PbTiO3/SrxPb1−xZrO3 (x = 0.5) on a (001) SrZr0.5Ti0.5O3 substrate was studied in an ML model of a dielectric-dependent hybrid + SOC (remark: this method failed a lab check), where its electron barrier from the first layer into the second equals 1.75 eV.
Within ML-r2SCAN, Cu with Sn in solid solution (450 K) is found to have a free energy of segregation to grain boundaries of -0.63 eV.
Bi2TeO6(010) with a NaF(100) overlayer, fit 2 was studied in ML-r²SCAN+rVV10 with HSE06 band edges, where its valence offset (film less substrate) equals -2.37 eV.
Within ML-r2SCAN, monoclinic Sr3WN4 (C2/c, monoclinic) is found to have a mean lattice thermal conductivity with one isotope of each element at 300 K by the Boltzmann equation in r2SCAN of 1.88 W/(m K).
tetragonal CuNi8Al14 (I4/mmm, tetragonal) was studied in ML-r²SCAN+rVV10, where its shear modulus equals 79 GPa.
A hydrogen interstitial in tetragonal Zr3TiO8 (I-42m, tetragonal) was studied in ML-DD-RSH-CAM (remark: further charges may be stable), where its transition level above valence band (+1/0) equals 4.56 eV.
rhombohedral RbBO2 (R-3m, rhombohedral) was studied in ML-r2SCAN, where its electronic permittivity equals 2.33.
a-Si0.81Al0.14Zn0.05O1.88 was studied in ML-r²SCAN with HSE06's shift (remark: a learned potential made the glass; this method failed a lab check), where its predicted Tauc gap equals 6.36 eV.
Within ML-r2SCAN, Ag/Pd site exchange in cubic NbAg3Te4Pd6Au2 (Fm-3m, cubic) (charge: 0) is found to have an energy to exchange two nearby atoms of 0.25 eV.
Ti-ended Ti3AlC2(0001) covered by Y(0001) was studied in ML-r²SCAN+rVV10 (remark: this method failed a lab check), where its work of separation equals 3.02 J/m².
a-Zn0.39P0.36Ga0.25O1.665 was studied in ML-r²SCAN+rVV10 (remark: a learned potential made the glass), where its density equals 3.99 g/cm³.
The (111) surface of Rb2GeCl4 (Pnma) was studied in ML-r²SCAN+rVV10, where its ionization potential equals 5.39 eV.